Output of a DFT surrogate for possibly hypothetical materials.

crystalline TiC/a-ZrO₂ interface, with 2 O/nm² at the interface by ML-r2SCAN meta-GGA (remark: a learned potential made the glass; this method failed a lab check) -> gate electrode EWF 3.58 eV
Be₃Hf/a-HfSiO₄ interface by ML-r2SCAN meta-GGA (remark: a learned potential made the glass; this method failed a lab check) -> gate electrode EWF 3.93 eV
IrMn/a-Al₂O₃ interface by ML-r2SCAN meta-GGA (remark: a learned potential made the glass; this method failed a lab check) -> gate electrode EWF 4.70 eV
Zr₃Si/a-ZrO₂ interface by ML-r2SCAN meta-GGA (remark: a learned potential made the glass; this method failed a lab check) -> gate electrode EWF 3.69 eV
OsZr/a-ZrO₂ interface by ML-r2SCAN meta-GGA (remark: a learned potential made the glass; this method failed a lab check) -> gate electrode EWF 3.75 eV
largely disordered CdRu/a-Al₂O₃ interface by ML-r2SCAN meta-GGA (remark: a learned potential made the glass; this method failed a lab check) -> gate electrode EWF 4.22 eV
Ga₃Y/a-Al₂O₃ interface by ML-r2SCAN meta-GGA (remark: a learned potential made the glass; this method failed a lab check) -> gate electrode EWF 3.62 eV
largely disordered Pb₃Ti/a-Al₂O₃ interface by ML-r2SCAN meta-GGA (remark: a learned potential made the glass; this method failed a lab check) -> gate electrode EWF 3.91 eV